# Estimates from a network trained on simulations (not simulated directly)

amorphous Zn0.35Te0.33Ti0.2Ga0.12Ox / ML-r2SCAN (remark: a learned potential made the glass) / static dielectric constant: 17.6
ScCo on InGaP2(110) / ML-r2SCAN / γ_int: -0.57 J m-2
Zn2SnO4(010) [spinel (110)]/CuInS2(101) heterojunction / ML-r2SCAN+rVV10 with HSE06 band edges / valence band discontinuity ΔEv (positive if higher in Zn2SnO4): -1.70 eV
HgNbO3F [No. 11] / ML-r2SCAN+U / estimated Eg: 3.23 eV